crystal & space group & method & bulk modulus B [GPa] \\
\hline
Pb$_4$SnCu$_8$TiF$_{16}$ & C2/c, #15 & ML-r2SCAN & 35.5 \\
TiLuInBaO$_6$ & P$\bar{1}$, #2 & ML-r2SCAN & 136 \\